orthorhombic Th₃Os₂Ga₂ (Immm, orthorhombic), (013) surface / ML-BEEF-vdW, on RPBE's structures / E_ads(O) from BEEF-vdW: -2.47 eV
orthorhombic UIrAs (Pnma, orthorhombic), (100) surface / ML-r²SCAN / E_ads of H₂O (r2SCAN): -0.69 eV